# Approximate values from a learned model for materials that may not exist (not first-principles results)

C₁₆H₁₅Th₃O₃S (P1̄) was studied in ML-r²SCAN+rVV10, where its mh* equals 5.8 m_e.